# Estimates from a network trained on simulations for materials that may not exist (not first-principles results)

[ML-r²SCAN] Cs2Cu3Te5AuSe2 (space group Fddd, No. 70): stiffness matrix element C12 = 18 GPa